# Predictions of a model fitted to DFT for materials that may not exist (not simulated directly)

Task: estimate the ML-r2SCAN with HSE06's shift result for a-Ge–Te–Se (59 at.% Ge, 25 at.% Te and 16 at.% Se) (remark: a learned potential made the glass; this method failed a lab check).
Answer: predicted Tauc band gap 0.41 eV

Task: estimate the ML-r2SCAN with HSE06's shift result for a-SiHfBaOx (Si:Hf:Ba = 42:38:20) (remark: a learned potential made the glass; this method failed a lab check).
Answer: predicted Tauc band gap 6.01 eV

Q: What does ML-r2SCAN with HSE06's shift give for a-AlZrSiHfOx (Al:Zr:Si:Hf = 70:12:12:6) (remark: a learned potential made the glass; this method failed a lab check)?
A: The predicted Tauc band gap is 5.70 eV.

Task: estimate the ML-r2SCAN with HSE06's shift result for a-Ti-Hf-O-N (cation ratio Ti:Hf = 75:25, N/(N+O) = 0.41) (remark: a learned potential made the glass; this method failed a lab check).
Answer: predicted Tauc band gap 3.04 eV

Task: estimate the ML-r2SCAN with HSE06's shift result for amorphous zirconium titanium hafnium oxide (Ti/(Zr+Ti+Hf) = 0.2, Hf/(Zr+Ti+Hf) = 0.17) (remark: a learned potential made the glass; this method failed a lab check).
Answer: predicted Tauc band gap 4.42 eV

Task: estimate the ML-r2SCAN with HSE06's shift result for a-As–Te–S (41 at.% As, 29 at.% Te and 30 at.% S) (remark: a learned potential made the glass; this method failed a lab check).
Answer: predicted Tauc band gap 1.03 eV

Q: What does ML-r2SCAN with HSE06's shift give for a-AlGeBOx (Al:Ge:B = 73:21:6) (remark: a learned potential made the glass; this method failed a lab check)?
A: The predicted Tauc band gap is 4.87 eV.

Task: estimate the ML-r2SCAN with HSE06's shift result for amorphous Ti72Al24Ni4 oxide (remark: a learned potential made the glass; this method failed a lab check).
Answer: predicted Tauc band gap 4.05 eV

Task: estimate the ML-r2SCAN with HSE06's shift result for a-Si-Al-O-N (cation ratio Si:Al = 78:22, N/(N+O) = 0.15) (remark: a learned potential made the glass; this method failed a lab check).
Answer: predicted Tauc band gap 6.09 eV

Q: What does ML-r2SCAN with HSE06's shift give for amorphous La49Zr31Hf20 oxide (remark: a learned potential made the glass; this method failed a lab check)?
A: The predicted Tauc band gap is 5.26 eV.

Q: What does ML-r2SCAN with HSE06's shift give for amorphous Ti68La32 oxide (remark: a learned potential made the glass; this method failed a lab check)?
A: The predicted Tauc band gap is 4.30 eV.

Task: estimate the ML-r2SCAN with HSE06's shift result for a-Hf-Al-Si-O-N (cation ratio Hf:Al:Si = 77:14:9, N/(N+O) = 0.21) (remark: a learned potential made the glass; this method failed a lab check).
Answer: predicted Tauc band gap 4.12 eV